The numbers that follow are not calculations or measurements: all are machine-learned estimates of what the specified method would give. Some random noise has been added.

For interstitial Al next to interstitial Fe in zircon-type HfSiO$_{4}$, the ML-predicted hybrid DFT (HSE06) association energy for neutral pair from neutral constituents (> 0 is attractive) is -0.5 eV.
If ML-predicted hybrid DFT (HSE06) is used for the Au_Zn-V_S complex in zinc-blende ZnS, the resulting binding energy (positive if they attract) (between neutral defects) is 4.0 eV.
Using ML-predicted hybrid DFT (HSE06), we find that the binding energy (positive if they attract) (between neutral defects) for the Ag-Sc pair (Agᵢ–Scᵢ) in diamond cubic Si is 0.93 eV.
For the binding energy (positive if they attract) (between neutral defects) for Fe on Si's site next to interstitial H in diamond cubic Si (Fd-3m), the ML-predicted hybrid DFT (HSE06) value is 2.2 eV.
For interstitial vanadium attached to a vacancy decorated with two Zn on adjacent substitutional sites in α-Ge (remark: all defects neutral), the ML-predicted hybrid DFT (HSE06) interstitial trapping energy is 2.0 eV.
Modelling the Cu(111)/VB(101) interface with S at a coverage of 1/2 ML (remark: not checked against measurements) with ML-predicted DFT (r2SCAN), one finds that the relaxed work of adhesion is 0.90 J/m^2.
Evaluating the segregation energy (final minus initial energy as the dopant leaves the semiconductor interior for the best interface site) for substitutional Se on the Si site sitting between the PtGe film and the Si(001) surface (remark: an idealized interface) with ML-predicted DFT (r2SCAN) gives -1.7 eV.
ML-predicted DFT (r2SCAN) segregation energy (negative when the best interface site is more stable than a site inside the semiconductor) for Ni at an interstitial site at the interface between Ti3Ir and Ge(111) (remark: an idealized interface): about -1.8 eV.
With ML-predicted r2SCAN+rVV10, the work of separation (relaxed separated slabs minus the joined interface, per unit area, with the impurity on its preferred side) for an overlayer of Cu3Au(111) on IrO2(101) with 3.1 atoms of H per square nanometre at the buried interface (remark: this method has passed no lab check, and failed one on pairs that react) is 2.2 J/m^2.
Within the ML-predicted hybrid DFT (HSE06) approximation, the pair binding energy (energy released on pairing) for neutral pair from neutral constituents for a scandium interstitial complexed with a substitutional molybdenum impurity at the silicon site in zircon-type HfSiO4 takes the value 5.2 eV.
The ML-predicted hybrid DFT (HSE06) prediction for the binding energy (positive if they attract) (between neutral defects) of interstitial Mn next to interstitial Mn in zinc-blende SiGe (F-43m, an ordered alloy) is 1.4 eV.
The ML-predicted hybrid DFT (HSE06) value of the binding energy (positive if they attract) (between neutral defects) for the La–H complex (La_Si–H_i) in zinc-blende GeSi (an ordered alloy) is 2.09 eV.
The table lists the ML-predicted hybrid DFT (HSE06) sequential binding energy (energy with which the preformed neutral cluster holds one further neutral interstitial) for Nb at an interstitial site bound to a monovacancy with four Te substituted in its first shell in α-germanium as 1.4 eV.
